Ba2Tb0.85Lu0.15NbNd0.018O6.036 is characterized by a room-temperature ML-estimated dielectric constant of 36.3.

CsZn0.46W1.54O6 is characterized by a room-temperature ML-estimated dielectric constant of 17.5.